Machine-learning estimates, not calculations

| compound | functional | remark | work of separation [J/m²] |
|---|---|---|---|
| orthorhombic ScSi(010)/tetragonal TiGa$_{3}$(101) | estimated r²SCAN+rVV10 | - | 2.11 |
| Pm-3m Pd3Sn(100) on F-43m HoAuSn(110) | estimated r²SCAN+rVV10 | this method failed a lab check: work of separation | 3.16 |
| D88 Ti$_{5}$Si$_{3}$(0001)/tetragonal PdHg(110) | estimated r²SCAN+rVV10 | - | 2.99 |
| monoclinic Nb$_{2}$Se$_{3}$(10-1)/monoclinic BaBiO$_{3}$(010) | estimated r²SCAN+rVV10 | this method failed a lab check: work of separation | 1.09 |
| orthorhombic NbB(010)/orthorhombic Ru$_{5}$Si$_{3}$(110) | estimated r²SCAN+rVV10 | - | 4.98 |
| face-centered cubic Rh(111)/cubic BeS(100) | estimated r²SCAN+rVV10 | this method failed a lab check: work of separation | 1.92 |
| B35 CoSn(0001)/cubic InSb(111)B | estimated r²SCAN+rVV10 | this method failed a lab check: work of separation | 2.31 |
| tetragonal CrO$_{2}$(110)/cubic MgRh$_{2}$O$_{4}$(110) | estimated r²SCAN+rVV10 | this method failed a lab check: work of separation | 2.45 |
| orthorhombic SrSn(111)/α-W(100) | estimated r²SCAN+rVV10 | - | 2.48 |
| C2/m TaSb2(10-1) on Imma BaAg2(011) | estimated r²SCAN+rVV10 | - | 1.21 |
| hexagonal Hf$_{2}$S(10-12)/Fe2P-type Pd$_{2}$Si(10-10) | estimated r²SCAN+rVV10 | - | 3.97 |
| trigonal TiTe$_{2}$(0001)/trigonal Sb$_{2}$Te(0001) | estimated r²SCAN+rVV10 | - | 0.28 |
| monoclinic Ti$_{8}$Se$_{3}$(001)/monoclinic Cu$_{2}$GeSe$_{3}$(010) | estimated r²SCAN+rVV10 | this method failed a lab check: work of separation | 2.4 |
| MAX-phase Zr$_{2}$InN(0001)/monoclinic Al$_{2}$O$_{3}$(100) | estimated r²SCAN+rVV10 | this method failed a lab check: work of separation | 1.37 |
| P6/mmm YCo5(0001) on P42/mnm TaO2(101) | estimated r²SCAN+rVV10 | - | 2.85 |
| NaCl-type PaN(100)/rhombohedral PtTe(0001) | estimated r²SCAN+rVV10 | - | 1.85 |
| Fd-3m SrPd2(100) on Pbam Bi2Al4O9(100) | estimated r²SCAN+rVV10 | this method failed a lab check: work of separation | 2.16 |
| Fd-3m ScNi2(110) on R-3 Mo3Te4(10-11) | estimated r²SCAN+rVV10 | - | 2.34 |
| Fd-3m MgCu2(100) on P21/m TiS3(001) | estimated r²SCAN+rVV10 | this method failed a lab check: work of separation | 1.21 |
| L12 ThRh$_{3}$(100)/tetragonal Co$_{2}$B(110) | estimated r²SCAN+rVV10 | - | 4.68 |
| tetragonal CuGaSe$_{2}$(101)/lorándite TlAsS$_{2}$(001) | estimated r²SCAN+rVV10 | - | 0.36 |
| I4/mmm Gd2BiO2(001) on I4/mmm XeF2(101) | estimated r²SCAN+rVV10 | this method failed a lab check: work of separation | 6.23 |
| P-3m1 Sb2Te(0001) on I4/mcm Ta2Si(112) | estimated r²SCAN+rVV10 | - | 2.27 |
| tetragonal HfSiS(001)/tetragonal TaMoN(001) | estimated r²SCAN+rVV10 | - | 0.95 |
| P6/mmm YGa2(0001) on P63/mmc Ti2GaC(0001) | estimated r²SCAN+rVV10 | - | 3.97 |
| cubic ZrC(100)/cubic MgTe$_{2}$(100) | estimated r²SCAN+rVV10 | this method failed a lab check: work of separation | 0.65 |
| tetragonal AgYTe$_{2}$(001)/cubic SnTe(100) | estimated r²SCAN+rVV10 | - | 0.39 |
| I41md TaP(103) on C2/m TiO(001) | estimated r²SCAN+rVV10 | - | 2.37 |
| cubic Laves phase LuIr$_{2}$(110)/CsCl-type VTc(111) | estimated r²SCAN+rVV10 | - | 5.41 |
| cubic Laves phase PrMg$_{2}$(110)/cubic InAs(110) | estimated r²SCAN+rVV10 | this method failed a lab check: work of separation | 1.97 |
| Fm-3m Fe3Al(111) on P-3m1 La2O3(0001) | estimated r²SCAN+rVV10 | this method failed a lab check: work of separation | 2.41 |
| cubic Yb(111)/cubic Ta$_{3}$Al$_{2}$C(110) | estimated r²SCAN+rVV10 | - | 2.3 |